Machine-learning estimates, not calculations

[surrogate r2SCAN+rVV10] TiRu(100) covered by Cu3Al(001): separation work = 3.75 J/m2
[surrogate r2SCAN+rVV10] antimony trisulfide (100) covered by LaGa2(0001) (remark: this method failed a lab check: work of separation): separation work = 2.45 J/m2
[surrogate r2SCAN+rVV10] Ta2Te3(20-1) covered by lithium(110): separation work = 1.32 J/m2
[surrogate r2SCAN+rVV10] scandium trialuminide (110) covered by niobium gallium carbide (0001): separation work = 3.5 J/m2
[surrogate r2SCAN+rVV10] TaRuSb(110) covered by NbIr(101) (remark: this method failed a lab check: work of separation): separation work = 3.59 J/m2
[surrogate r2SCAN+rVV10] lithium selenide (111) covered by aluminum niobate (110): separation work = 0.81 J/m2
[surrogate r2SCAN+rVV10] Pm-3m VTc(111) on Fd-3m C(100) (remark: this method failed a lab check: work of separation): separation work = 4.68 J/m2
[surrogate r2SCAN+rVV10] indium arsenide (100) covered by molybdenum phosphide (0001) (remark: this method failed a lab check: work of separation): separation work = 3.5 J/m2
[surrogate r2SCAN+rVV10] bismuth oxyfluoride (001) covered by strontium orthovanadate (01-12): separation work = 0.61 J/m2
[surrogate r2SCAN+rVV10] rubidium azide (001) covered by titanium aluminide (110) (remark: this method failed a lab check: work of separation): separation work = 1.41 J/m2
[surrogate r2SCAN+rVV10] yttrium tantalate (010) covered by zinc orthostannate (011) [spinel (111)]: separation work = 1.55 J/m2
[surrogate r2SCAN+rVV10] C2/c Pd5B2(201) on Cmcm CaAg(001): separation work = 2.71 J/m2
[surrogate r2SCAN+rVV10] P63mc AlN(0001)A on R-3m RbHoO2(0001): separation work = 0.53 J/m2
[surrogate r2SCAN+rVV10] potassium hydride (100) covered by titanium trialuminide (001) (remark: this method failed a lab check: work of separation): separation work = 0.95 J/m2
[surrogate r2SCAN+rVV10] copper tantalum selenide (110) covered by SRO(010) (remark: this method failed a lab check: work of separation): separation work = 0.91 J/m2
[surrogate r2SCAN+rVV10] aluminum niobate (110) covered by Cu3VS4(110): separation work = 0.69 J/m2
[surrogate r2SCAN+rVV10] KLaTe2(10-14) covered by magnesium(0001) (remark: this method failed a lab check: work of separation): separation work = 0.43 J/m2
[surrogate r2SCAN+rVV10] titanium monoselenide (10-10) covered by niobium(110): separation work = 2.63 J/m2
[surrogate r2SCAN+rVV10] Sr3GeO(100) covered by hafnium trisulfide (001): separation work = 1.34 J/m2
[surrogate r2SCAN+rVV10] Fm-3m HoTe(100) on I41/amd YSi2(001): separation work = 1.23 J/m2
[surrogate r2SCAN+rVV10] rhombohedral alumina(01-12) covered by HfMo2(111) (remark: this method failed a lab check: work of separation): separation work = 2.25 J/m2
[surrogate r2SCAN+rVV10] copper indium sulfide (101) covered by nickel germanide (101) (remark: this method failed a lab check: work of separation): separation work = 1.37 J/m2
[surrogate r2SCAN+rVV10] P63mc CdBr2(0001) [4H polytype] on Pbcn MgTe2O5(010): separation work = 0.22 J/m2
[surrogate r2SCAN+rVV10] nickel antimonide (10-10) covered by CuAu(110): separation work = 1.76 J/m2